{"compound": "hexagonal B2 P1 Ta3", "space_group": "P6₃/mmc", "method": "ML-r2SCAN", "N(EF) [per eV per atom]": 0.172}
{"compound": "tetragonal La5 P4 S1", "space_group": "I4/m", "method": "ML-r2SCAN", "N(EF) [per eV per atom]": 0.224}
{"compound": "trigonal platinum gold telluride (PtAuTe₂)", "space_group": "P-3m1", "method": "ML-r2SCAN", "N(EF) [per eV per atom]": 0.397}
{"compound": "trigonal Zr₃Mn₈Zn intermetallic", "space_group": "P3m1", "method": "ML-r2SCAN", "N(EF) [per eV per atom]": 0.662}
{"compound": "tetragonal actinium yttrium scandium oxide (Ac₂YScO)", "space_group": "P4/mmm", "method": "ML-r2SCAN+rVV10", "N(EF) [per eV per atom]": 0.82}
{"compound": "trigonal calcium zirconium phosphide (CaZrP₂)", "space_group": "P-3m1", "method": "ML-r2SCAN", "N(EF) [per eV per atom]": 0.127}
{"compound": "HfZnSb", "space_group": "F-43m", "method": "ML-r2SCAN", "N(EF) [per eV per atom]": 0.610}
{"compound": "NiAuGe", "space_group": "P4/nmm", "method": "ML-r2SCAN", "N(EF) [per eV per atom]": 0.465}
{"compound": "Sc6AgPt5", "space_group": "Cmmm", "method": "ML-r2SCAN", "N(EF) [per eV per atom]": 0.579}
{"compound": "tetragonal NbPd₂Ag intermetallic", "space_group": "P4/mmm", "method": "ML-r2SCAN", "N(EF) [per eV per atom]": 0.578}
{"compound": "orthorhombic lanthanum magnesium carbide (La₃MgC₃)", "space_group": "Pmma", "method": "ML-r2SCAN+rVV10", "N(EF) [per eV per atom]": 0.465}
{"compound": "CuAu5Al", "space_group": "Cmcm", "method": "ML-r2SCAN", "N(EF) [per eV per atom]": 0.254}